Compound	Symmetry	Functional	Result
Sn5O2(VO4)2	P-1	ML-r2SCAN	polaron binding energy for holes 149 meV
CaHfO$_{2}$Se	P4mm	ML-r2SCAN	magnitude of the hydrostatic piezoelectric strain constant 5.85 pC/N
Sc$_{2}$In$_{3}$BiO$_{9}$	Pnma	ML-r2SCAN	stiffness matrix element C$_{12}$ 120 GPa
TlSbS$_{3}$	C2/m	ML-r2SCAN+rVV10 shifted to the HSE06 gap	estimated excess of the optical onset over the energy gap 0.310 eV